Machine-learning estimates, not calculations

crystal, system, functional, remark, charge transition level (+4/+2) below the conduction band minimum [eV]
monoclinic HfO2, Ba on Hf's site next to Te on O's site, surrogate HSE06, shallow levels aren't counted, 4.22